MoSi-terminated trimolybdenum silicide (001) (A15 type) covered by platinum(111)
functional: ML-r2SCAN+rVV10
remark: this method failed a lab check
work of adhesion (capped at twice the metal surface energy): 4.25 J/m2